Rough figures, taken from calculations and perturbed at random

P occupying one Si site with a single Mg atom replacing Si as its nearest neighbour in 4H-SiC [P63mc] was studied in approximate HSE06, where its energy released by the reaction Mg_Si(-2) + P_Si(+1) → Mg_Si–P_Si(-1) equals 1.43 eV.

A complex of F substituting for O and a missing O atom in low quartz (SiO2) was studied in approximate HSE06 (remark: the host may rearrange around F_O(0)), where its binding energy of the pair in charge state 0 equals 1.13 eV.